Estimates from a network trained on simulations for known or invented materials:

We ran ML-r2SCAN on amorphous SiO2/HfO2 with an oxide layer of 50% Ga and 50% Li (remark: a learned potential made the glass; this method failed a lab check; the HfO2 is largely crystalline) and found that its Vt shift is -0.53 V. When amorphous SiO2/HfO2 with an oxide layer of 75% Ra and 25% Zr is calculated with ML-r2SCAN (remark: a learned potential made the glass; this method failed a lab check; the HfO2 is largely crystalline), the Vt shift is -0.92 V. When the a-SiO2/a-HfO2 interface with HoO_x interlayer (Ho dose 10.9×10¹⁴ cm⁻²) is calculated with ML-r2SCAN (remark: a learned potential made the glass; this method failed a lab check; the HfO2 is largely crystalline), the Vt shift is -0.34 V. We ran ML-r2SCAN on SiO2/HfO2 (amorphous, oxide dipole layer with Ba/Pm = 50/50) (remark: a learned potential made the glass; this method failed a lab check; the HfO2 is largely crystalline) and found that its Vt shift is -1.02 V. When amorphous SiO2/HfO2 with an oxide layer of 50% In and 50% Pa is calculated with ML-r2SCAN (remark: a learned potential made the glass; this method failed a lab check; the HfO2 is largely crystalline), the Vt shift is -0.14 V. When SiO2/HfO2 (amorphous, oxide dipole layer with Tl/W = 75/25) is calculated with ML-r2SCAN (remark: a learned potential made the glass; this method failed a lab check; the HfO2 is largely crystalline), the Vt shift is -0.98 V. We ran ML-r2SCAN on SiO2/HfO2 (amorphous, oxide dipole layer with Dy/Pm = 75/25) (remark: a learned potential made the glass; this method failed a lab check; the HfO2 is largely crystalline) and found that its Vt shift is -0.43 V. We ran ML-r2SCAN on SiO2/HfO2 (amorphous, oxide dipole layer with Ti/Pb = 75/25) (remark: a learned potential made the glass; this method failed a lab check; the HfO2 is largely crystalline) and found that its Vt shift is -0.30 V. When SiO2/HfO2 (amorphous, oxide dipole layer with Mo/P = 50/50) is calculated with ML-r2SCAN (remark: a learned potential made the glass; this method failed a lab check; the HfO2 is largely crystalline), the Vt shift is -0.36 V. When SiO2/HfO2 (amorphous, oxide dipole layer with Be/Mg = 75/25) is calculated with ML-r2SCAN (remark: a learned potential made the glass; this method failed a lab check; the HfO2 is largely crystalline), the Vt shift is -0.03 V. We ran ML-r2SCAN on a-SiO2/CeO_x/a-HfO2 (remark: a learned potential made the glass; this method failed a lab check; the HfO2 is largely crystalline) and found that its Vt shift is -0.49 V. When SiO2/HfO2 (amorphous, oxide dipole layer with Cs/Nb = 75/25) is calculated with ML-r2SCAN (remark: a learned potential made the glass; this method failed a lab check; the HfO2 is largely crystalline), the Vt shift is -1.73 V.